Estimated by a model fitted to DFT

3C-SiC, nearest-neighbor pair of a Ni interstitial and a Sn_Si substitution by ML-predicted HSE06 → binding energy of the pair in charge state +1 0.07 eV
zinc-blende ZnSe, Zr_int in the 0 charge state by estimated r2SCAN → long-range migration barrier 1.28 eV